# Learned estimates of DFT results for real and hypothetical materials (not calculations)

We ran ML-r2SCAN+rVV10 on Al0.53Si0.47O1.31N0.29 glass (remark: a learned potential made the glass) and found that its mass per unit volume is 2.83 g/cm3.